Calculated results with some random noise added

Compound	Space group	Case	Method	Remark	Result
In2O3	Ia-3	vacancy-mediated gallium diffusion, bixbyite, on In's site, paired with a vacancy of In, charge -3	approximate HSE06	-	long-range migration barrier (in all three dimensions) 1.83 eV
ZrO2	P21/c	interstitial Cu atoms [+2], monoclinic, unpaired electrons: 1	approximate HSE06	-	migration barrier (in all three dimensions) 2.05 eV
C	Fd-3m	Sb migration by the vacancy mechanism, diamond-cubic, on C's site, paired with a vacancy of C, charge -1	approximate HSE06	r2SCAN's barrier changed by -0.91 eV from the smaller supercell to the larger, so it may not be converged in the cell's size	migration barrier (in all three dimensions) 10.67 eV
BN	F-43m	Sn hopping via vacancies, zinc-blende, on B's site, paired with a vacancy of B, charge -2	approximate r2SCAN	-	migration barrier (in all three dimensions) 4.42 eV
HfZrO4	Pc	sulfur migration by the interstitial mechanism, ordered ferroelectric, charge +2	approximate HSE06	-	migration barrier (along [1 0 0]) 0.99 eV
GaN	P63mc	Br interstitial in charge state -1, wurtzite	approximate r2SCAN	-	migration barrier (in all three dimensions) 1.49 eV
AlAs	F-43m	migration of interstitial silicon, zinc-blende, charge +2	approximate r2SCAN	At the highest saddle the closed shell isn't the lowest electronic state	activation energy for migration (in all three dimensions) 1.11 eV
HfO2	-	mobile interstitial Br in the -1 charge state, polar orthorhombic	approximate HSE06	In r2SCAN a form with the displaced host atom further from the guest, or the host further rearranged, lies up to 0.3 eV below the lowest compact form	migration barrier (along [0 0 1]) 1.17 eV